Estimated by a model fitted to DFT

{"formula": "P2_13 PdGa(100) on an I-42m Ag2BaGeS4(001) substrate", "xc": "surrogate r2SCAN+rVV10", "remark": "this method failed a lab check: work of separation", "W_sep [J m⁻²]": 0.99}
{"formula": "Pm-3m TmMg(110) on a Cmcm CrB(010) substrate", "xc": "surrogate r2SCAN+rVV10", "W_sep [J m⁻²]": 3.77}
{"formula": "Fd-3m LaRh2(111) on a P4/mmm CoPt(100) substrate", "xc": "surrogate r2SCAN+rVV10", "W_sep [J m⁻²]": 3.37}
{"formula": "I4/mmm Ba2PbO4(001) on a R-3m SrCN2(01-12) substrate", "xc": "surrogate r2SCAN+rVV10", "W_sep [J m⁻²]": 0.61}
{"formula": "Pm-3m PrHg(110) on an I-4 Zr3Te(100) substrate", "xc": "surrogate r2SCAN+rVV10", "W_sep [J m⁻²]": 2.09}
{"formula": "Pbca PdSe2(001) on a P4/nmm BiOI(001) substrate", "xc": "surrogate r2SCAN+rVV10", "W_sep [J m⁻²]": 0.32}
{"formula": "P6/mmm BaAg5(10-10) on Cmcm HfSi2(001)", "xc": "surrogate r2SCAN+rVV10", "W_sep [J m⁻²]": 1.85}
{"formula": "P6_3/mmc Be(0001) on a Pn-3m Cu2O(111) substrate", "xc": "surrogate r2SCAN+rVV10", "remark": "this method failed a lab check: work of separation", "W_sep [J m⁻²]": 2.91}
{"formula": "R-3m NiCl2(0001) on a P4/nmm PbClF(001) substrate", "xc": "surrogate r2SCAN+rVV10", "W_sep [J m⁻²]": 0.22}
{"formula": "P-3m1 TiTe2(0001) on a P-31c Ti3O(0001) substrate", "xc": "surrogate r2SCAN+rVV10", "W_sep [J m⁻²]": 2.17}
{"formula": "P6_3/mmc Sm(0001) on a Pm-3m NdCd(111) substrate", "xc": "surrogate r2SCAN+rVV10", "W_sep [J m⁻²]": 1.99}
{"formula": "Pnma IrSi(011) on a P4/mmm FePt(101) substrate", "xc": "surrogate r2SCAN+rVV10", "W_sep [J m⁻²]": 3.04}
{"formula": "Pm-3m ZrIr3(110) on Pbam Bi2Al4O9(100)", "xc": "surrogate r2SCAN+rVV10", "remark": "this method failed a lab check: work of separation", "W_sep [J m⁻²]": 2.07}
{"formula": "I4_1/amd Sn(101) on a Pnnm RuP2(010) substrate", "xc": "surrogate r2SCAN+rVV10", "remark": "this method failed a lab check: work of separation", "W_sep [J m⁻²]": 1.47}
{"formula": "Pm-3m CoGa(111) on P63/mmc Ho(0001)", "xc": "surrogate r2SCAN+rVV10", "W_sep [J m⁻²]": 4.1}
{"formula": "Pnma NdBO3(100) on a Fm-3m CaO(100) substrate", "xc": "surrogate r2SCAN+rVV10", "W_sep [J m⁻²]": 0.85}